ML estimates for known or invented materials (not simulated directly)

[ML-r2SCAN meta-GGA] glassy 47La₂O₃·24.2MgO·24.2SiO₂·4.5Ta₂O₅ (remark: a learned potential made the glass): estimated band gap including tail states = 4.11 eV
[ML-r2SCAN meta-GGA] glassy Sc₀.₇₃Y₀.₁₇Ti₀.₁O₀.₈₂₄N₀.₄₈₄ (remark: a learned potential made the glass): estimated band gap including tail states = 2.63 eV
[ML-HSE06 hybrid DFT] glassy Si₁₄Sb₃₂Te₂₂S₃₂ (remark: a learned potential made the glass): estimated Eg (without band tails) = 1.87 eV
[ML-HSE06 hybrid DFT] glassy Ge₂₃Te₂₁Se₅₆ (remark: a learned potential made the glass): estimated Eg (without band tails) = 1.99 eV
[ML-HSE06 hybrid DFT] glassy Ge₂₈Sb₁₄Te₁₄Se₄₄ (remark: a learned potential made the glass): estimated Eg (without band tails) = 1.75 eV
[ML-r2SCAN+D3] glassy Si₁₃S₈₇ (remark: a learned potential made the glass): estimated Eg (without band tails) = 2.65 eV
[ML-HSE06 hybrid DFT] glassy Ge₁₅Si₈₅ (remark: a learned potential made the glass): estimated Eg (without band tails) = 2.02 eV
[ML-r2SCAN meta-GGA] glassy Si₀.₅₁La₀.₄Ti₀.₀₅Ta₀.₀₄O₁.₁₀₈N₀.₄₇₅ (remark: a learned potential made the glass): estimated band gap including tail states = 2.77 eV
[ML-r2SCAN+D3] glassy Ge₁₄Si₂₂Se₂₈S₃₆ (remark: a learned potential made the glass): estimated Eg (without band tails) = 2.30 eV
[ML-HSE06 hybrid DFT] glassy 87.6SiO₂·8.4La₂O₃·3.9Ta₂O₅ (remark: a learned potential made the glass): estimated band gap including tail states = 5.65 eV
[ML-r2SCAN meta-GGA] glassy Si₀.₇₂Al₀.₂₈O₁.₃₅₃N₀.₃₃₈ (remark: a learned potential made the glass): estimated band gap including tail states = 3.96 eV
[ML-r2SCAN+D3] glassy Ge₁₄Si₇Se₃₈S₄₁ (remark: a learned potential made the glass): estimated Eg (without band tails) = 2.10 eV
[ML-HSE06 hybrid DFT] amorphous Sb26As21Ge13Te17Se23 (remark: a learned potential made the glass): estimated Eg (without band tails) = 1.47 eV
[ML-r2SCAN meta-GGA] glassy Si₀.₅₈Ti₀.₄₂O₁.₀₂₁N₀.₆₅₃ (remark: a learned potential made the glass): estimated band gap including tail states = 1.92 eV
[ML-HSE06 hybrid DFT] amorphous Be9Sb7Te77Se7 (remark: a learned potential made the glass): estimated Eg (without band tails) = 1.24 eV
[ML-HSE06 hybrid DFT] amorphous Ge8Si4Se38S50 (remark: a learned potential made the glass): estimated Eg (without band tails) = 2.75 eV
[ML-r2SCAN meta-GGA] glassy Al₀.₄₉Si₀.₄Sr₀.₁₁O₁.₁₁₆N₀.₃₅₂ (remark: a learned potential made the glass): estimated band gap including tail states = 3.45 eV
[ML-r2SCAN meta-GGA] glassy 57.8SiO₂·20.5La₂O₃·10.8SrO·10.8TiO₂ (remark: a learned potential made the glass): estimated band gap including tail states = 3.69 eV
[ML-HSE06 hybrid DFT] glassy Ga₇As₃₂Se₉S₅₂ (remark: a learned potential made the glass): estimated Eg (without band tails) = 2.38 eV
[ML-r2SCAN+D3] amorphous As23Ge17Si11Se39S10 (remark: a learned potential made the glass): estimated Eg (without band tails) = 1.69 eV
[ML-r2SCAN meta-GGA] amorphous As79Al16Ta5 oxide (remark: a learned potential made the glass): estimated band gap including tail states = 3.43 eV
[ML-r2SCAN meta-GGA] glassy 29.1Y₂O₃·46.8SiO₂·12.8La₂O₃·11.3TiO₂ (remark: a learned potential made the glass): estimated band gap including tail states = 3.71 eV
[ML-r2SCAN meta-GGA] glassy Si₀.₆₈Al₀.₃₂O₁.₂₉₃N₀.₃₆₅ (remark: a learned potential made the glass): estimated band gap including tail states = 3.87 eV
[ML-r2SCAN+D3] amorphous Sb21Ge13Ga7Se59 (remark: a learned potential made the glass): estimated Eg (without band tails) = 1.65 eV